Calculated results with some random noise added

Task: estimate the approximate HSE06 result for Ba on the Hf sublattice in the first coordination shell of the Nb_Hf substitutional defect in monoclinic HfO2 (space group P21/c).
Answer: -2/-3 thermodynamic level (from VBM) 4.42 eV